ML-r2SCAN, quasi-harmonic to first order gives Sn₃SiS₈ in Immm a mean linear thermal expansion at 300 K by r2SCAN of 11 10⁻⁶/K.

ML-HSE06 predicts that a-(SiO₂)₀.₉₇₄(Y₂O₃)₀.₀₂₆ (remark: a learned potential made the glass) has an estimated gap with tail states of 6.3 eV.

ML-r²SCAN gives TiVN₂ in P4/mmm a mean linear thermal expansion at 300 K of 7 ppm/K.

ML-r²SCAN predicts that Ba₂Sr₅Ca₅S₁₂ in P3m1 has a hole mass of 1.1 m_e.

ML-r²SCAN predicts that a-(Al₂O₃)₀.₂₈₂(SrO)₀.₃₈₅(SiO₂)₀.₃₃₃ (remark: a learned potential made the glass) has an estimated gap with tail states of 4.2 eV.

ML-r²SCAN predicts that ZnSc₂O₄(111) surface in Fd3̄m has an ionization potential of 4.5 eV.

ML-r2SCAN+U gives Mn₅CrO₈ in C2/m a hole mass of 3.1 m_e.

ML-r²SCAN predicts that the (Rh_Zn + Zn_Rh) defect complex in Rh₄Zn₃Si in I4/mmm (charge: 0) has an energy to exchange two nearby atoms of 1.7 eV.

ML-r2SCAN+rVV10 gives Ti₂Ta₂O₉ in P2₁2₁2 a shear modulus of 79 GPa.

ML-r2SCAN+rVV10 predicts that the (10-2) surface of C6H8O2 in C2/m has an ionization potential of 6.0 eV.

ML-r²SCAN gives the (Mn_Hf + Hf_Mn) defect complex in La₂MnHfS₆ in P2₁/c (charge: 0) an energy to exchange two nearby atoms of 0.7 eV.

an ML model of the study of a defect (r2SCAN, against HSE06's band edges, with one trapped carrier's self-interaction removed) predicts that a K-on-Sr substitution in Sr₅Si₂N₆ in P2₁2₁2₁ (remark: further charges may be stable) has a defect's formation energy in mid-gap, under the growth that favours it of 1.0 eV.

ML-r2SCAN+rVV10 with HSE06 band edges predicts that tetragonal dihafnium silicide (101) on top of cubic calcium fluoride (111) (remark: this method failed a lab check) has an electron barrier of 2.2 eV.

ML-HSE06 gives a Mo-on-vanadium substitution in Cu₃VTe₄ in P4̄3m (remark: further charges may be stable) a transition level above valence band (+1/0) of 0.7 eV.

ML-r²SCAN predicts that BaCuInP₂ in C2/m has a bulk modulus of 56 GPa.

ML-r2SCAN+rVV10 with HSE06 band edges gives Pnma Ca2Si(001) on P63mc PbI2(0001) [4H polytype], fit 2 a valence offset (film less substrate) of 2.3 eV.

ML-r²SCAN gives the (111) surface of VAl2Pd in I4/mmm a work function of 4.3 eV.

ML-r²SCAN predicts that Sr₄AlGaPb₁₆ in P4₂/n has an estimated band gap of 0.0 eV.

ML-r²SCAN predicts that Ca₂Zn₁₇(011̄2) surface in R3̄m has a work function of 3.8 eV.

ML-r²SCAN predicts that GaZr₂SiN₅ in P6₃/mmc has a formation energy of -1.2 eV/atom.

ML-r2SCAN+rVV10 gives Sc₂OsAu(101̄3) surface in P6₃/mcm a surface energy of 1.8 J/m2.

ML-r²SCAN predicts that CdTa2F12 in P-1 has a shear modulus of 10 GPa.

ML-r²SCAN predicts that Nb₃GaRh₂Se₆ in P4/mmm (remark: without LO-TO splitting) has a highest zone-center phonon of 290 cm-1.

ML-r²SCAN gives AlIn₃Ag₁₂SnPb₃ in P4/mbm a resistivity at 300 K of 22 μΩ cm.